Learned estimates of DFT results for materials that may not exist

We ran ML-r2SCAN on trigonal LaSc2N3 in P-3, trigonal and found that its E_f is -1.81 eV/atom.
When rhombohedral AlPt2S3 in R-3m, rhombohedral is calculated with ML-r2SCAN (remark: without LO-TO splitting), the highest optical phonon frequency at Γ is 436 cm⁻¹.
We ran ML-r2SCAN on the (-211) surface plane of triclinic Ni5Ta3O12 in P1, triclinic and found that its work function φ is 5.28 eV.
We ran ML-r2SCAN with HSE06 band edges on YGa6 in contact with β-Ga2O3(-201) (remark: this method failed a lab check) and found that its Schottky barrier Φn is -0.05 eV.
We ran ML-r2SCAN+rVV10 on triclinic Mg3Ti4Sn4Se6 in P1, triclinic and found that its plasma energy is 2.25 eV.
We ran ML-r2SCAN+rVV10 on MgBe2Se3 in Cc and found that its mean κ_lat at room temperature with no phonon–isotope scattering (r2SCAN phonon BTE) is 22.3 W/(m·K).
We ran an ML model of the study of adsorption in HSE06 (starting from r2SCAN's structures) on the (10-14) surface of Ni2CuB2 in P-3m1 and found that its HSE06 ΔE_ads(H) is -0.53 eV.
When tetragonal SrAl6Si2 in P4/mmm, tetragonal is calculated with ML-r2SCAN, the plasma energy is 6.33 eV.